Rough figures, taken from calculations and perturbed at random

Formula & System & Functional & Migration barrier (in all three dimensions) [eV] \\
\hline
hexagonal BN & migration of the C_N–V_N pair, charge state 0 & approximate r²SCAN & 5.64 \\